Calculated results with some random noise added

- ferroelectric orthorhombic HfO2, Y substituting for Hf paired with a vacancy on the O sublattice at nearest-neighbour distance: approximate HSE06 association energy for Y_Hf(-1) + v_O(-2) → Y_Hf–v_O(-3) -0.13 eV
- silicon, 1NN complex of an interstitial Ni atom with N substituting for Si: approximate HSE06 (remark: the host may rearrange around N_Si–Ni_i(0)) energy released by the reaction N_Si(0) + Ni_i(0) → N_Si–Ni_i(0) 0.64 eV
- beta-SiC, Al on Si's site next to C on Si's site: approximate HSE06 (remark: Al_Si(0) may not be converged) binding energy of the complex formed via Al_Si(0) + C_Si(0) + h⁺ → Al_Si–C_Si(+1) -0.4 eV
- wurtzite AlN, Y_Al substitution next to a hydrogen interstitial: approximate HSE06 binding energy (positive if they attract) (Y_Al(0) + H_i(+1) → Y_Al–H_i(+1)) 0.45 eV